Machine-learning estimates, not calculations

cubic RuAl (100)/cubic GeTe (111) stack
functional: ML-predicted r2SCAN+rVV10
remark: this method failed a lab check: work of separation
work of separation: 4 J/m^2

R-3m PtTe(0001) on P-6m2 WC(10-10)
functional: ML-predicted r2SCAN+rVV10
work of separation: 1.2 J/m^2